# Machine-learning estimates for known or invented materials

Crystal  Space group  Method  Absorptive part of the interband relative permittivity at 5 eV
InGaTb  P-62m  ML-r²SCAN  6.65
Ge4PdCu2In  R-3m  ML-r²SCAN  6.43
Ru3Ta2Mg  P4/mmm  ML-r²SCAN  14.5
CaTi13Te6Ru3Rh3  Amm2  ML-r²SCAN  9.2
Sr2Au3In4Si  P1  ML-r²SCAN  4.56
Ti18Ag6Sn5P24Os4Ru15  Amm2  ML-r²SCAN  10.6
Ag2MgY2  P4/mbm  ML-r²SCAN  4.93
Zn2RhY  Cmcm  ML-r²SCAN  5.60
DySe2Sn  Fm-3m  ML-r²SCAN  8.6
Ru7Ni5Mn3Ti4  P-1  ML-r²SCAN  9.7
Cu4InTi  F-43m  ML-r²SCAN  7.91
Pd3GeSn  Pmc21  ML-r²SCAN  7.81
Zn2Mg3Pd  P6/mmm  ML-r²SCAN  3.05
RuLaV4  Cmmm  ML-r²SCAN  9.4
CuIr3Ca4  Pmm2  ML-r²SCAN  5.23
ScIn4Ge6  I-42m  ML-r²SCAN  6.19
ZnIn2Pt5  Pbam  ML-r²SCAN  6.84
IrCoP  P-62m  ML-r²SCAN  10.4
Au16YCa3Sr9Ba3  P4mm  ML-r²SCAN  5.35
Mg2Au3Hg  Cm  ML-r²SCAN  3.41
Rh2NiMo  Pmmn  ML-r²SCAN  8.42
PtSn2TiSr15Ba6  P-1  ML-r²SCAN  2.18
Ca2Pt4CuAl3  P-4m2  ML-r²SCAN  5.12
Ga2Ta3Zr  Fmm2  ML-r²SCAN  10.2